Approximate values: calculated results with some random noise added.

For Mg$_\text{i}$ diffusion in zinc blende boron arsenide (+2 charge state), the barrier to long-range migration in three dimensions expected from approximate r²SCAN is 1.68 eV.
For the impurity transfer energy from bulk GaAs to bulk In$_{0.5}$Ga$_{0.5}$P for Sb in place of As or P at the interface of In0.5Ga0.5P on GaAs(001) (1.56×10¹⁴ per cm²), the approximate HSE06 value is about 0.16 eV.
Note that the approximate r²SCAN barrier to long-range migration in three dimensions for P$_\text{i}$ diffusion in rhombohedral yttrium oxyfluoride (-1 charge state) is 0.73 eV.
Applied to 1L α-In$_2$Se$_3$ (tetrahedral In down) on a Ru(0001) electrode (remark: the sheet didn't stay whole), approximate r2SCAN+rVV10 gives the unrelaxed W$_{sep}$ as 2.4 J/m².
For HfO$_2$ covered by crystalline MoVC$_2$, interfacial oxygen 4.5 nm⁻² (remark: a learned potential made the glass), the approximate r²SCAN rigid work of separation is 3.47 J/m².
The approximate r2SCAN+rVV10 value of the unrelaxed W$_{sep}$ for 1L MoSi$_2$N$_4$ on a graphite electrode is 0.5 J/m².
In approximate r2SCAN+rVV10 with HSE06 band edges, the valence-band edge of BiFeO$_3$ above that of Si$_3$N$_4$ associated with BiFeO$_3$(11$\bar{2}$0) deposited on hexagonal Si$_3$N$_4$(10$\bar{1}$0) is about -1.0 eV.
The table lists the approximate r2SCAN (VASP, unrelaxed, k points: 2) electron injection barrier shift for sample 17 of the junction between amorphous Ti$_{0.50}$(Si,Ge)0.50 and the underlying Si$_{0.5}$Ge$_{0.5}$ with one P atom in an interstice of the film (site 3, coordination shell of 2 Ti, 2 Ge and 2 Si) as 0.05 eV.
Here the (+1/0) level relative to the valence band maximum for a defect pair of the nitrogen self-interstitial and an indium substitutional on gallium in gallium nitride is given by approximate r²SCAN as 1.3 eV.
Method: approximate r2SCAN+rVV10 with HSE06 band edges; property: p-SBH; structure: a Ti$_2$AlN(0001) contact to tetragonal ZrO$_2$(001) (remark: this method failed a lab check: a barrier's change between two metals on one substrate); value: about 5.0 eV.
Turning to Be on Al's site next to S on N's site in wurtzite AlN (P63mc), the approximate r²SCAN ΔE relative to the closest pair (lowest found, q = 0, d = 3.08 Å) amounts to 1.2 eV.
Approximate HSE06 predicts the (+2/0) level's depth below the conduction band minimum for Si on Hf's site next to interstitial O in HfZrO4 (Pc, an ordered alloy) to be 4.65 eV.
Approximate r2SCAN+rVV10 with HSE06 band edges | a bilayer with MoSeTe on top of CdI$_2$ (remark: this method failed a lab check: barrier for holes) | valence-band edge of CdI$_2$ above that of MoSeTe | about -2.4 eV
